Values estimated by a neural network (not first-principles results).

With ML-DFT (r2SCAN), we obtain for the Ti–Sc exchange defect in Sc2Ti4BN (space group P-1) (charge: 0) an energy to exchange two nearby atoms of 0.5 eV. Calculations on Al2GeO5 (space group P-1) with ML-hybrid DFT (HSE06) yield an electronic permittivity of 3.1.